amorphous SiO2/HfO2 with a mixed-oxide dipole layer (50% Ga, 50% Sr) / ML-r2SCAN (remark: a learned potential made the glass; this method failed a lab check; the HfO2 is largely crystalline) / threshold shift: -0.619 V
Mg2MnAlCo3AuSe8(001) surface (space group P-1, No. 2), from the bulk band edges / ML-r2SCAN / ionization potential: 5.58 eV